crystal & symmetry & functional & bulk elastic modulus [GPa] \\
\hline
Rb₂GaIO₆ & #225 & ML-r²SCAN & 136 \\